Neural-network predictions.

Compound	Space group	Theory	Interband ε2 at 0.75 eV
hexagonal AlVB4	P6/mmm, No. 191	ML-r²SCAN	34.0
orthorhombic SrNiPtIn5	Imm2, No. 44	ML-r²SCAN	41.8